Estimated by a model fitted to DFT

With ML-predicted DFT-HSE06, we obtain for Sr on Zr's site next to W on Zr's site in monoclinic ZrO2 (P21/c) (remark: shallow levels aren't counted) a (−/0) CTL above the VBM of 3.4 eV.

Calculations on a defect pair of Be in an interstitial position and C in an interstitial position (Be$_{\mathrm{i}}$–C$_{\mathrm{i}}$) in monoclinic HfO$_{2}$ (P2$_{1}$/c) with ML-DFT-HSE06 yield a binding energy (positive means attraction) for (Be$_{\mathrm{i}}$–C$_{\mathrm{i}}$)$^{0}$ from Be$_{\mathrm{i}}^{2+}$ + C$_{\mathrm{i}}^{2-}$ of 2.59 eV.

Calculations on a defect pair of Re at the Hf position and Y at the Hf position (Re$_{\mathrm{Hf}}$–Y$_{\mathrm{Hf}}$) in monoclinic hafnium zirconium oxide HfZrO$_{4}$ (Pc) (ordered alloy phase) with ML-estimated DFT-HSE06 (remark: shallow levels aren't counted) yield a (2−/−) CTL above the VBM of 4.72 eV.

With surrogate DFT-HSE06, we obtain for a defect pair of Fe in an interstitial position and Li in an interstitial position (Fe$_{\mathrm{i}}$–Li$_{\mathrm{i}}$) in diamond cubic Si a binding energy (positive means attraction) for (Fe$_{\mathrm{i}}$–Li$_{\mathrm{i}}$)$^{+}$ from Fe$_{\mathrm{i}}^{0}$ + Li$_{\mathrm{i}}^{+}$ of 0.17 eV.

With ML-predicted DFT-HSE06, we obtain for a defect pair of Fe at the Sc position and an O vacancy (Fe$_{\mathrm{Sc}}$–V$_{\mathrm{O}}$) in cubic O$_{3}$Sc$_{2}$ a binding energy (positive means attraction) for (Fe$_{\mathrm{Sc}}$–V$_{\mathrm{O}}$)$^{-}$ from Fe$_{\mathrm{Sc}}^{-}$ + V$_{\mathrm{O}}^{0}$ of 0.75 eV.

With ML-predicted DFT-r2SCAN, we obtain for As interstitial migration in cubic gallium phosphide GaP (F$\bar{4}$3m) (zinc-blende, 1- charge state) a migration barrier of 0.82 eV.

With ML-predicted DFT-HSE06, we obtain for a defect pair of vanadium at the Si position and vanadium in an interstitial position in 4H-CSi (P6$_{3}$mc) (remark: shallow levels aren't counted) a (0/+) CTL above the VBM of 1.74 eV.

With surrogate DFT-HSE06, we obtain for a defect pair of Fe at the Al position and Mg at the Al position (Fe$_{\mathrm{Al}}$–Mg$_{\mathrm{Al}}$) in alpha-Al$_{2}$O$_{3}$ (R$\bar{3}$c) a binding energy (positive means attraction) for Fermi energy at mid-gap of 0.11 eV.

With ML-estimated DFT-HSE06, we obtain for a defect pair of F at the O position and Te at the O position (F$_{\mathrm{O}}$–Te$_{\mathrm{O}}$) in bixbyite O$_{3}$Y$_{2}$ (remark: shallow levels aren't counted) a (−/+) CTL above the VBM of 4.77 eV.

With estimated DFT-HSE06, we obtain for F on N's site next to Te on N's site in wurtzite GaN (P63mc) (remark: shallow levels aren't counted) a (+/3+) CTL above the VBM of 1.91 eV.

With estimated DFT-HSE06, we obtain for a defect pair of C at the La position and N at the O position (C$_{\mathrm{La}}$–N$_{\mathrm{O}}$) in A-type La$_{2}$O$_{3}$ a binding energy (positive means attraction) for (C$_{\mathrm{La}}$–N$_{\mathrm{O}}$)$^{6+}$ from C$_{\mathrm{La}}^{+}$ + N$_{\mathrm{O}}^{5+}$ of 2.01 eV.

With estimated DFT-r2SCAN, we obtain for Ta interstitial migration in tetragonal titanium oxide TiO$_{2}$ (P4$_{2}$/mnm) (rutile, 3+ charge state) a migration barrier of 1.74 eV.

Calculations on a defect pair of Ag at the Zn position and La at the Zn position (Ag$_{\mathrm{Zn}}$–La$_{\mathrm{Zn}}$) in cubic SZn with ML-predicted DFT-HSE06 yield a binding energy (positive means attraction) for (Ag$_{\mathrm{Zn}}$–La$_{\mathrm{Zn}}$)$^{+}$ from Ag$_{\mathrm{Zn}}^{0}$ + La$_{\mathrm{Zn}}^{+}$ of 0.16 eV.

With ML-estimated DFT-HSE06, we obtain for N on O's site next to S on O's site in wurtzite BeO (P63mc) a binding energy (positive means attraction) for (N$_{\mathrm{O}}$–S$_{\mathrm{O}}$)$^{3-}$ from N$_{\mathrm{O}}^{-}$ + S$_{\mathrm{O}}^{2-}$ of -0.72 eV.

With surrogate DFT-HSE06, we obtain for a defect pair of Na at the Ga position and Ni in an interstitial position (Na$_{\mathrm{Ga}}$–Ni$_{\mathrm{i}}$) in beta-Ga$_{2}$O$_{3}$ (C2/m) a binding energy (positive means attraction) for (Na$_{\mathrm{Ga}}$–Ni$_{\mathrm{i}}$)$^{2-}$ from Na$_{\mathrm{Ga}}^{2-}$ + Ni$_{\mathrm{i}}^{0}$ of 0.63 eV.

Calculations on a vacancy of O next to interstitial F in bixbyite In2O3 (Ia-3) with ML-estimated DFT-HSE06 yield a binding energy (positive means attraction) for (V$_{\mathrm{O}}$–F$_{\mathrm{i}}$)$^{2+}$ from V$_{\mathrm{O}}^{2+}$ + F$_{\mathrm{i}}^{0}$ of 0.67 eV.

Calculations on a defect pair of Ag at the Si position and Na in an interstitial position (Ag$_{\mathrm{Si}}$–Na$_{\mathrm{i}}$) in β-N$_{4}$Si$_{3}$ (P6$_{3}$/m) with ML-DFT-HSE06 (remark: shallow levels aren't counted) yield a (−/0) CTL above the VBM of 1.48 eV.

With surrogate DFT-HSE06, we obtain for a defect pair of Be at the Si position and Zr at the Si position (Be$_{\mathrm{Si}}$–Zr$_{\mathrm{Si}}$) in α-quartz O$_{2}$Si (P3$_{2}$21) a binding energy (positive means attraction) for Fermi energy at the valence band edge of 0.9 eV.

With estimated DFT-HSE06, we obtain for a defect pair of C at the N position and Mn in an interstitial position (C$_{\mathrm{N}}$–Mn$_{\mathrm{i}}$) in 2H-AlN a binding energy (positive means attraction) for (C$_{\mathrm{N}}$–Mn$_{\mathrm{i}}$)$^{+}$ from C$_{\mathrm{N}}^{-}$ + Mn$_{\mathrm{i}}^{2+}$ of 2.35 eV.

With ML-estimated DFT-HSE06, we obtain for a defect pair of a substitutional Sn impurity and a substitutional vanadium impurity in cubic C (Fd$\bar{3}$m) a binding energy (positive means attraction) for Fermi energy at mid-gap of -0.19 eV.